Estimates for ideal, clean interfaces

With ML-r2SCAN+rVV10, we obtain for NiAl(110) in contact with TaN-terminated Ta<sub>2</sub>N(11−21) (remark: this method has passed no lab check, and failed one on pairs that react) a W<sub>sep</sub> of 3.42 J m⁻².